Learned estimates of DFT results for materials that may not exist (not calculations)

| Formula | Space group | Method | Result |
|---|---|---|---|
| orthorhombic GaAlTe3 | Cmc21 | ML-r2SCAN meta-GGA | effective hole mass for density of states calculations 1.06 m_0 |
| Sr8Sb4SeS | I-4 | ML-r2SCAN+rVV10 and r2SCAN | longitudinal piezoelectric g constant maximised over direction 44 mV m/N |
| orthorhombic EuMgAl2SnGe8 | Ima2 | ML-r2SCAN meta-GGA | single-crystal elastic constant C11 113 GPa |
| monoclinic Ca5Mn4Cr4FeO16 | Cm | ML-r2SCAN+U shifted to the HSE06 gap | long-wavelength Δn 0.063 |
| SrRu2Sn2B | P4/mmm | ML-r2SCAN meta-GGA | CIELAB lightness L* 70.1 |
| Os2SiP | Pmc21 | ML-r2SCAN meta-GGA | largest magnetic moment from the spin density integrated over an atomic sphere 0.35 μ_B |
| tetragonal Ca2CoPd3Si4 | P-4m2 | ML-r2SCAN meta-GGA | single-crystal elastic constant C33 164 GPa |
| tetragonal Sr2CaPd4Al3 | P-4m2 | ML-r2SCAN meta-GGA | intensity reflection coefficient at 550 nm 62.3 % |